Approximate values from a learned model for real and hypothetical materials (not simulated directly):

We ran ML-DD-RSH-CAM on Cr substituting for Ti in TiSn2O4 (P42/mbc) (remark: further charges may be stable) and found that its transition level above valence band (0/-1) is 0.54 eV.

We ran ML-DFT-r2SCAN on Mg3AuZn8 (R3m) and found that its plasma frequency is 5.52 eV.

We ran ML-DFT-r2SCAN on Sc4TiZn5 (P4/mmm) and found that its energy of formation is -0.35 eV/atom.

We ran ML-r²SCAN with HSE06 band edges on S vacancy in CaGaAlS4 (P4/nbm) (in the growth that favours it most) (remark: further charges may be stable) and found that its formation energy with Fermi level in mid gap is 1.97 eV.

When Si0.73C0.14H0.13 glass (ρ = 2.167 g/cm³) is calculated with ML-DFT-r2SCAN (remark: a learned potential made the glass), the static dielectric constant is 15.0.

When Be3AsS4Br (P63mc) is calculated with ML-DFT-r2SCAN, the hole mass is 1.12 m_e.

When the (001) facet of Y2FePdC (P4/mmm) is calculated with ML-DFT-r2SCAN, the work function is 3.78 eV.

We ran an ML model of a learned potential on S57Sb26As17 glass and found that its density is 3.72 g/cm³.

When C2/m TaTe2(20-1) on I41/a AgTcO4(001) is calculated with ML-r²SCAN+rVV10 with HSE06 band edges (remark: this method failed a lab check), the electron barrier is 0.42 eV.

We ran ML-DFT-r2SCAN on W3Ir on amorphous HfSiO4 (remark: a learned potential made the glass) and found that its unrelaxed work of separation is 1.79 J/m².

When Pt (001) deposited on Mo2C (111) is calculated with ML-r²SCAN+rVV10 (remark: this method failed a lab check), the work of separation is 4.45 J/m².

We ran ML-DFT-r2SCAN on Rb3PO4 (R3c) and found that its static permittivity is 6.9.

When Cr2GaSb (Pnma) is calculated with ML-DFT-r2SCAN, the phonon-limited resistivity at 300 K is 89 μΩ cm.

When a GdB2/GaAs (100) stack is calculated with ML-r²SCAN with HSE06 band edges (remark: this method failed a lab check; 4f levels left out), the electron barrier is 0.35 eV.

When LaV4Al8 (I4/mmm) is calculated with ML-DFT-PBEsol, the phonon-limited resistivity at 300 K is 76 μΩ cm.

We ran ML-r²SCAN with hybrid band edges on 4H-SiC with an amorphous Al0.9Si0.1O1.55 overlayer (remark: a learned potential made the glass; this method failed a lab check) and found that its electron barrier is 1.12 eV.